These calculated values have been blurred a little, so none is exact

When O$_\text{i}$ in monoclinic HfO$_{2}$ [P2$_{1}$/c] is calculated with approximate DFT-HSE06, the transition level above valence band (+1/0) is 1.35 eV.